Neural-network predictions for real and hypothetical materials (not simulated directly):

Ca24InBi8Sb3As4 (P21/c) by ML-DFT (r2SCAN) => r2SCAN gap without the coupling 0.6 eV
C₁₀H₁₂FNO₃ (P2₁, #4) by ML-DFT (r2SCAN) => r2SCAN gap without the coupling 4.1 eV